β-AlGa0.75In0.25O3/β-Al0.25In0.25Ga1.5O3 interface on β-Al0.5In0.25Ga1.25O3(−201); an ML model of a dielectric-dependent hybrid with spin–orbit coupling (remark: this method failed a lab check); conduction band discontinuity ΔEc (positive if higher in β-Al0.25In0.25Ga1.5O3) -0.50 eV
Ag0.5K0.5TaO3/Bi0.5La0.5ScO3 interface on KTa0.5Nb0.5O3(001); an ML model of a dielectric-dependent hybrid with spin–orbit coupling (remark: this method failed a lab check); conduction band discontinuity ΔEc (positive if higher in La0.5Bi0.5ScO3) 0.95 eV
Pb0.5Sr0.5ZrO3/BiScO3 interface on BaSnO3(001); an ML model of a dielectric-dependent hybrid with spin–orbit coupling (remark: this method failed a lab check); conduction band discontinuity ΔEc (positive if higher in BiScO3) -1.07 eV
Ag0.5K0.5NbO3/LaScO3 interface on SrTiO3(001); an ML model of a dielectric-dependent hybrid with spin–orbit coupling (remark: this method failed a lab check); conduction band discontinuity ΔEc (positive if higher in LaScO3) 3.23 eV
β-Ga0.5Al1.5O3/β-AlGa0.5In0.5O3 interface on β-Al1.5Ga0.5O3(001); an ML model of a dielectric-dependent hybrid with spin–orbit coupling (remark: this method failed a lab check); conduction band discontinuity ΔEc (positive if higher in β-AlIn0.5Ga0.5O3) -1.42 eV
AgNb0.5Ta0.5O3/Ag0.5Na0.5SbO3 interface on NdGaO3(001); an ML model of a dielectric-dependent hybrid with spin–orbit coupling (remark: this method failed a lab check); conduction band discontinuity ΔEc (positive if higher in Na0.5Ag0.5SbO3) -1.19 eV
β-Ga1.75Al0.25O3/β-Al0.25In0.5Ga1.25O3 interface on β-Ga2O3(−201); an ML model of a dielectric-dependent hybrid with spin–orbit coupling (remark: this method failed a lab check); conduction band discontinuity ΔEc (positive if higher in β-Al0.25In0.5Ga1.25O3) -0.22 eV
β-Ga1.5In0.5O3/β-Ga1.25Al0.75O3 interface on β-Ga2O3(010); an ML model of a dielectric-dependent hybrid with spin–orbit coupling (remark: this method failed a lab check); conduction band discontinuity ΔEc (positive if higher in β-Al0.75Ga1.25O3) 1.27 eV
Ca0.5Ba0.5SnO3/LaY0.25Lu0.75O3 interface on SrHfO3(001); an ML model of a dielectric-dependent hybrid with spin–orbit coupling (remark: this method failed a lab check); conduction band discontinuity ΔEc (positive if higher in LaLu0.75Y0.25O3) 3.74 eV
KNbO3/BaSn0.25Ti0.75O3 on Ba0.5Sr0.5Zr0.75Ti0.25O3(001); an ML model of a dielectric-dependent hybrid with spin–orbit coupling (remark: this method failed a lab check); conduction band discontinuity ΔEc (positive if higher in BaSn0.25Ti0.75O3) 0.44 eV
PbHfO3/BaSnO3 on PrScO3(001); an ML model of a dielectric-dependent hybrid with spin–orbit coupling (remark: this method failed a lab check); conduction band discontinuity ΔEc (positive if higher in BaSnO3) -1.27 eV
β-Ga1.5In0.5O3/β-Ga2O3 interface on β-Ga2O3(001); an ML model of a dielectric-dependent hybrid with spin–orbit coupling (remark: this method failed a lab check); conduction band discontinuity ΔEc (positive if higher in β-Ga2O3) 0.34 eV